Rough figures, taken from calculations and perturbed at random

Migration of interstitial Ar in HfZrO4 in Pc (ordered ferroelectric, charge 0) was studied in approximate r2SCAN (remark: r2SCAN's barrier changed by -0.35 eV from the smaller supercell to the larger, so it may not be converged in the cell's size), where its migration barrier (along [0 0 1]) equals 1.83 eV.
The C_Si-V_Si pair in charge state 0 in Si in Fd-3m (diamond-cubic, unpaired electrons: 2) was studied in approximate r2SCAN (remark: If the spin changes on the way, to 0 unpaired electrons, the barrier in r2SCAN could be as low as 2.46 eV; If the spin changes on the way, to 0 unpaired electrons, the barrier in HSE06 could be as low as 2.37 eV), where its long-range migration barrier (in all three dimensions) equals 2.7 eV.